Learned estimates of DFT results for materials that may not exist

Q: What does ML-DFT (r2SCAN) give for ZnMn₉Th₆CaSi₄ in Cmmm, #65?
A: The density is 7.99 g/cm³.

Task: estimate the ML-DFT (r2SCAN) result for CsPtF6 in R-3.
Answer: interband ε2 (2 eV) 0.462

Q: What does ML-r2SCAN+rVV10 give for Co₂₃Hf₆ in Fm3̄m, #225?
A: The size of the spin polarisation at Fermi level is 39.8 %.

Q: What does ML-r2SCAN + SOC give for Al₂Mg₆BaAs₆ in P1, #1?
A: The valence spin splitting is 7.86 meV.